{"compound": "hexagonal ZnRuAs", "space_group": "P-62m, No. 189", "method": "ML-r²SCAN", "⟨ε2^inter⟩ (800–2500 nm)": 20}
{"compound": "La2AsSb", "space_group": "R-3m", "method": "ML-r2SCAN+rVV10", "⟨ε2^inter⟩ (800–2500 nm)": 11}
{"compound": "orthorhombic MnRuMg2", "space_group": "Cmmm, No. 65", "method": "ML-r²SCAN", "⟨ε2^inter⟩ (800–2500 nm)": 25}
{"compound": "rhombohedral CoNiMo9As21Ir14", "space_group": "R3m, No. 160", "method": "ML-r²SCAN", "⟨ε2^inter⟩ (800–2500 nm)": 24}
{"compound": "orthorhombic CaPd6Pt6", "space_group": "Immm, No. 71", "method": "ML-r²SCAN", "⟨ε2^inter⟩ (800–2500 nm)": 61}
{"compound": "tetragonal InCu8SnBiSe10", "space_group": "P4/mmm, No. 123", "method": "ML-r²SCAN", "⟨ε2^inter⟩ (800–2500 nm)": 12}
{"compound": "Sc5S7", "space_group": "C2/m", "method": "ML-r²SCAN", "⟨ε2^inter⟩ (800–2500 nm)": 5}
{"compound": "Sr5Mn5Sb", "space_group": "P-6m2", "method": "ML-r²SCAN", "⟨ε2^inter⟩ (800–2500 nm)": 23}